Crystal; Symmetry; Case; Functional; Remark; Result
amorphous Si–Se–S (20 at.% Si, 55 at.% Se and 25 at.% S); -; -; ML-hybrid DFT (HSE06); a learned potential made the glass; predicted gap without tail states 2.8 eV
cubic LaZn; Pm-3m; -; ML-DFT (r2SCAN); -; bulk modulus 50 GPa
orthorhombic CsPrHgSe3; Cmcm; at 300 K; ML-r²SCAN+rVV10; -; isotopically pure lattice thermal conductivity 0.8 W/(m K)
F-43m CdS(110) on Pna21 BiInO3(010); -; -; ML-r²SCAN+rVV10; this method failed a lab check; work of separation 1.1 J/m²
monoclinic Pr2Ni6Ga19; C2/m; -; ML-DFT (r2SCAN); -; plasma frequency 3.6 eV
cubic Cr6Zn23N; Fm-3m; -; ML-DFT (r2SCAN); -; bulk modulus 100 GPa
monoclinic Mg5Sn2Ge3N10(11-1) slab; C2/c; -; an ML model of the study of adsorption in HSE06 (starting from r²SCAN's structures); -; adsorption energy of CO by HSE06 -1.3 eV
BaZrO3/Sr0.5Ba0.5TiO3 heterostructure, (001) orientation, at the in-plane lattice constant of NdGaO3; -; -; an ML model of a dielectric-dependent hybrid + spin-orbit coupling; this method failed a lab check; electron barrier from the first layer into the second -1.3 eV